ML estimates for possibly hypothetical materials

* Sn4WSiO9 (No. 82): ML-r²SCAN and HSE06 ε_∞ 4.47
* Cu2ZnSiS4 (Pmn21), Cu migration by the vacancy mechanism, charge: 1, path: the easiest: ML-HSE06 on a learned potential's paths migration barrier E_m 0.88 eV
* TmGaO3 (Pnma), (210) surface, from the bulk band edges: ML-r2SCAN (remark: 4f levels left out) ionization potential 7.30 eV
* CaY4Si3O13 (P-3), O vacancy: ML-r²SCAN+rVV10 with HSE06 band edges (remark: further charges may be stable) acceptor level (0/-) above E_v 6.17 eV
* K5Lu5Mg2Ni3O15 (No. 63): ML-r²SCAN+U+rVV10 B_0 103 GPa
* SnAs2Te4 (No. 62): ML-r²SCAN+rVV10 effective mass of a hole (m*_h) 0.35 m_e
* TaPt3 on ZnSe(110): ML-r2SCAN interface energy 1.45 J/m²
* MgSiO3 (No. 14), B(i): an ML model of the study of a defect (r²SCAN, against HSE06's band edges) (remark: further charges may be stable) defect formation energy E_f (E_F at midgap, most favorable chemical potentials) 3.50 eV